# Properties predicted by machine learning for real and hypothetical materials

| compound | space group | case | theory | remark | result |
|---|---|---|---|---|---|
| monoclinic LuTaO4 | P2/c, No. 13 | tantalum-site tungsten | ML-DD-RSH-CAM | further charges may be stable | (1+/0) thermodynamic transition level above the valence band edge 4.20 eV |
| monoclinic ordered CdI1.5Br0.5 | Cm, No. 8 | - | ML-r2SCAN+rVV10 | - | K0 17.7 GPa |